Task: estimate the ML-r²SCAN+U result for MgMnAs4O12 [C2].
Answer: conduction-band effective mass 0.45 m_0

Task: estimate the ML-r²SCAN+U result for Zr2GeO6 [C2/c].
Answer: conduction-band effective mass 2.19 m_0